ML-r2SCAN+rVV10 predicts that the neutral Se vacancy in monoclinic strontium yttrium bismuth selenide SrYBiSe4 (P2/m) (at the Se-rich extreme) has an E_form of 2.8 eV.
ML-r2SCAN+rVV10 gives the neutral Sr vacancy in orthorhombic intermetallic SrSnBi2 (Pmmn) (at the Sr-rich extreme) an E_form of 3.4 eV.